Machine-learning estimates, not calculations

compound, space group, system, functional, remark, result
InP (indium phosphide), -, copper incorporated on the indium sublattice complexed with aluminum incorporated on the indium sublattice, ML-HSE06, -, binding energy (positive if they attract) (between neutral defects) 0.05 eV
α-quartz SiO2, P3221, Ga on Si's site next to Na on Si's site, surrogate HSE06, -, binding energy (positive if they attract) (Ga_Si(0) + Na_Si(+1) → Ga_Si–Na_Si(+1)) 2.02 eV
Si (silicon), -, interstitial vanadium atom complexed with a substitutional selenium atom, ML-estimated HSE06, shallow levels aren't counted, transition level below conduction band (+2/+1) 1.02 eV
theta-Al2O3, C2/m, As on Al's site next to K on Al's site, ML-predicted HSE06, -, binding energy (positive if they attract) (between neutral defects) 5.35 eV
hexagonal lanthana, -, zirconium incorporated on the lanthanum sublattice complexed with fluorine incorporated on the oxygen sublattice, ML-estimated HSE06, -, binding energy (positive if they attract) (F_O(+1) + Zr_La(+1) → F_O–Zr_La(+2)) 0.17 eV
zinc-blende Si₀.₅Ge₀.₅, F4̄3m, "interstitial cobalt atom complexed with platinum incorporated on the silicon sublattice, ordered alloy", ML-predicted HSE06, shallow levels aren't counted, transition level above valence band (0/-1) 0.73 eV
rhombohedral LAO, -, interstitial nitrogen atom complexed with potassium incorporated on the aluminum sublattice, ML-HSE06, shallow levels aren't counted, transition level above valence band (-1/-2) 2.91 eV
monoclinic hafnia, -, interstitial iron atom complexed with barium incorporated on the hafnium sublattice, estimated HSE06, shallow levels aren't counted, transition level above valence band (-1/-2) 4.12 eV
AlN (aluminum nitride), -, interstitial iron atom complexed with an aluminum monovacancy, estimated HSE06, -, binding energy (positive if they attract) (Fermi level at the valence band's top) 2.17 eV
wurtzite GaN, P63mc, In on Ga's site next to interstitial Na, estimated HSE06, -, binding energy (positive if they attract) (Fermi level at mid-gap) 0.07 eV
GeO2, P3121, "B migration by the interstitial mechanism, α-quartz, charge 0", ML-estimated r²SCAN, -, migration barrier 1.93 eV
β-gallium(III) oxide, -, "diffusion of interstitial palladium, singly positive", ML-predicted r²SCAN, -, migration barrier 0.3 eV
rutile titanium dioxide, -, "diffusion of titanium-site iron via titanium vacancies, triply negative", ML-r²SCAN, -, migration barrier 1.91 eV
Ge (germanium), -, substitutional tellurium atom complexed with a substitutional aluminum atom, surrogate HSE06, -, binding energy (positive if they attract) (Fermi level at the valence band's top) 0.84 eV
3C-silicon carbide, -, "diffusion of silicon-site nitrogen via silicon vacancies, doubly negative", estimated HSE06, -, migration barrier 4.4 eV
MgO (magnesium oxide), -, tin incorporated on the magnesium sublattice complexed with scandium incorporated on the magnesium sublattice, ML-predicted HSE06, shallow levels aren't counted, transition level below conduction band (0/-1) 0.37 eV
ZnS, F-43m, "As migration by the vacancy mechanism, zinc-blende, on S's site, paired with a vacancy of S, charge -1", surrogate r²SCAN, -, migration barrier 2.65 eV
baddeleyite (zirconium dioxide), -, interstitial nitrogen atom complexed with aluminum incorporated on the zirconium sublattice, estimated HSE06, shallow levels aren't counted, transition level below conduction band (+4/+2) 4.63 eV
ZrSiO₄ (zirconium silicate), I4₁/amd, phosphorus incorporated on the oxygen sublattice complexed with germanium incorporated on the silicon sublattice, surrogate HSE06, -, binding energy (positive if they attract) (Ge_Si(0) + P_O(+3) → Ge_Si–P_O(+3)) 1.23 eV
HfZrO4, Pc, "Lu on Zr's site next to P on Hf's site, an ordered alloy", ML-predicted HSE06, -, binding energy (positive if they attract) (Fermi level at mid-gap) 0.46 eV
InGaZnO₄ (IGZO), P2/m, "yttrium incorporated on the indium sublattice complexed with iron incorporated on the gallium sublattice, ordered alloy", estimated HSE06, shallow levels aren't counted, transition level above valence band (0/-1) 2.74 eV
Y3Al5O12, Ia-3d, "Co migration by the interstitial mechanism, garnet, charge +1", ML-predicted r²SCAN, -, migration barrier 0.62 eV
BN, F-43m, Ge on B's site next to interstitial Li, ML-HSE06, -, binding energy (positive if they attract) (between neutral defects) 2.82 eV
tetragonal SrTiO3, I4/mcm, Fe on Sr's site next to La on Sr's site, ML-predicted HSE06, -, binding energy (positive if they attract) (Fe_Sr(+1) + La_Sr(+1) + h⁺ → Fe_Sr–La_Sr(+3)) -0.05 eV